| Crystal | Symmetry | Theory | Result |
|---|---|---|---|
| monoclinic Zr2CuMo2Ir2Os | #10 | ML-DFT (r2SCAN) | bare plasma frequency ωpl 4.08 eV |
| LaSc3Fe2 | Im-3 | ML-DFT (r2SCAN) | bare plasma frequency ωpl 2.14 eV |
| hexagonal Ta4AuZnZr2 | #187 | ML-DFT (r2SCAN) | bare plasma frequency ωpl 3.56 eV |
| monoclinic MgSn4PtRh4 | #12 | ML-DFT (r2SCAN) | bare plasma frequency ωpl 3.92 eV |
| tetragonal InTiGa6 | #123 | ML-DFT (r2SCAN) | bare plasma frequency ωpl 5.67 eV |
| tetragonal Mo2Ru3Ga | #123 | ML-DFT (r2SCAN) | bare plasma frequency ωpl 6.02 eV |
| tetragonal Ni5InTe | #123 | ML-DFT (r2SCAN) | intraband plasma energy at the r2SCAN level 3.38 eV |
| triclinic Ga7C | #2 | ML-DFT (r2SCAN) | bare plasma frequency ωpl 5.55 eV |